Surrogate-model predictions (not first-principles results)

Formula & Theory & Electron barrier [eV] \\
\hline
film of Pt$_3$Sn(111) on CaMoO$_4$(001) & ML-r2SCAN+rVV10 with HSE06 band edges & 0.94 \\
film of CuAu(101) on Zr-terminated SrZrO$_3$(101) & ML-r2SCAN+rVV10 with HSE06 band edges & 2.29 \\